Formula; Symmetry; Theory; Estimated band gap [eV]
Cu3TiInSnO6; P21; ML-HSE06; 2.03
WMoO6; I2_12_12_1; ML-HSE06; 3.18
Cs4Sc3Cu2Se9; P1; ML-HSE06; 0.38
C5H8Bi2O2; Pnma; ML-HSE06; 3.14
EuScOs2CBr6Cl4; P1; ML-HSE06; 0.87
Zn(H2SO4)2(HSO4)2; P21/c; ML-HSE06; 7.66
Bi2Pd2O7; Fd-3m; ML-G0W0 with spin-orbit coupling; 1.17
Fr2LiAl3H12; R-3m; ML-HSE06; 4.08
ScFeSb; F-43m; ML-HSE06; 0.00
AgIr4S8; C2/m; ML-HSE06; 0.00
NaSr15Cu8O24; C2; ML-HSE06; 2.01
Ba3Sc6Pb3O23; P63/m; ML-DD-RSH-CAM; 4.31